Predictions of a model fitted to DFT for known or invented materials (not simulated directly).

We ran ML-HSE06 on a learned potential's paths on O migration by the vacancy mechanism in Ba2CuO3 in C2/c (charge: -2, path: the easiest) and found that its diffusion barrier is 0.90 eV.
We ran ML-r²SCAN on a learned potential's paths on Zn vacancy hopping in Nb<sub>2</sub>GeZn<sub>3</sub> in P6mm (path: the easiest) and found that its diffusion barrier is 0.80 eV.
We ran ML-r²SCAN on a learned potential's paths on Mo migration by the interstitial mechanism in Nb6MoZn in I4/mmm (path: the easiest) and found that its diffusion barrier is 0.36 eV.
We ran ML-r²SCAN+rVV10 on a learned potential's paths on diffusion of interstitial Ga in AuGaTe<sub>2</sub> in P-4m2 (path: the easiest) and found that its diffusion barrier is 0.46 eV.
When Cs migration by the interstitial mechanism in Cs3K(TeO3)2 in P-3m1 (charge: 2, path: the easiest) is calculated with ML-r²SCAN on a learned potential's paths, the diffusion barrier is 0.18 eV.
We ran ML-r²SCAN+U on a learned potential's paths on Zn vacancy hopping in ZnNiVO<sub>4</sub> in Imma (ion charge: 2, path: the easiest) and found that its diffusion barrier is 0.38 eV.
We ran ML-r²SCAN on a learned potential's paths on diffusion of interstitial Sr in bcc strontium (path: the easiest) and found that its diffusion barrier is 0.01 eV.
When Ba vacancy hopping in Ba<sub>2</sub>Sr<sub>2</sub>Ta<sub>2</sub>O<sub>9</sub> in P6<sub>3</sub>/m (ion charge: 2, path: the easiest) is calculated with ML-HSE06 on a learned potential's paths, the diffusion barrier is 1.25 eV.